The numbers that follow are not calculations or measurements: all are machine-learned estimates of what the specified method would give. Some random noise has been added.

As for the 1NN complex of one Mn atom in place of a host Si atom with Ti substituting for Si in Si (Fd-3m), the defect-pair binding energy (all species neutral, positive for attraction) with estimated HSE06 comes out at 1.50 eV.
With the estimated r2SCAN functional, the relaxed work of adhesion for the Ni(111)-on-HfSiO4(100) (zircon structure) interface carrying 2.6e14 Mn atoms per square centimetre (remark: not checked against measurements) works out to 0.8 J/m².
For a system consisting of an extra vanadium atom between lattice sites next to P on the C sublattice in 4H-SiC, the estimated HSE06 pairing energy (isolated neutral defects minus neutral pair, positive if bound) is 0.9 eV.
What does estimated r2SCAN+rVV10 give for the separation energy per unit area (after relaxation, impurity kept on the side that minimizes the energy) of the Ca(111)/ScB2(10-11) (aluminium diboride structure) stack with B at 11.1 atoms per nm² between the layers (remark: this method has passed no lab check, and failed one on pairs that react)? 2.37 J/m2.
With exchange and correlation described by estimated r2SCAN, the interface segregation energy (referenced to the dopant inside the semiconductor, negative if the best interface site attracts it) for Si on the Ge sublattice at the interface that Ge(001) forms with CoSi (remark: an idealized interface) is about -0.4 eV.
Estimated HSE06 predicts the binding energy (neutral pair relative to its separate neutral parts, positive if bound) for one In atom in place of a host Hf atom and Pt on the Zr sublattice in adjacent positions in the HfZrO4 lattice to be 0.83 eV.
What does estimated r2SCAN give for the segregation energy per dopant atom of the S interstitial at the boundary between Si(001) and a film of Ni2Ga3 (relaxed from COD 7221118) (remark: an idealized interface)? about -1.5 eV.
Applied to baddeleyite-type HfO2(111) covered first with H impurities at 8.9e14 cm⁻² and then with NiAl(110) (remark: this method failed a lab check: a work of adhesion's change between two substrates), estimated r2SCAN+rVV10 gives the relaxed work of separation as 1.04 J/m2.
In the case of the nearest-neighbour pair of Bi occupying one Se site and Te substituting for Se in monolayer WSe2 (remark: all defects neutral), the pair binding energy from estimated HSE06 is 0.2 eV.
